Estimates, from a fitted model

For each compound: ML-estimated cell parameter c [Å]; ML-estimated shear modulus [GPa]; ML-estimated bulk modulus [GPa]
CeSiPO5 (P31): 7.42, 55, 100
Ti3Nb2Ga3 (P63/mcm): 4.867, 78, 140
trigonal Rb₃Sb₂I₁.₈₇Br₇.₁₃ (#164): 9.98, 7.0, 13
hexagonal Zn₂Ta₂Ba₂O (#194): 12.80, 30.7, 63
tetragonal FeSe₀.₅S₀.₅ (#129): 6.43, 21.3, 34
Co2.9Fe0.1Zr2S2 (R-3m): 12.14, 71, 150
KNa3Al4Ge4O16 (P63): 8.54, 30.2, 57
hexagonal Nd₀.₉₇Lu₀.₀₃HoO₃ (#185): 9.59, 67, 150
tetragonal NiBaAsF (#129): 9.00, 29.3, 64
tetragonal Lu₂Si₅Mn₃ (#128): 4.917, 86, 140
KEuSe2 (R-3m): 20.08, 17.6, 38
rhombohedral SnLiSe₂ (#166): 16.21, 21.6, 41
CoHCl (P4/nmm): 8.03, 16.2, 22
LiCu2Ge2 (I4/mmm): 10.09, 31.9, 80
tetragonal Co₄Na₂O₉ (#84): 8.21, 31.9, 66
tetragonal Co₄CdBa₇Ge₁₂ (#83): 5.67, 27.4, 51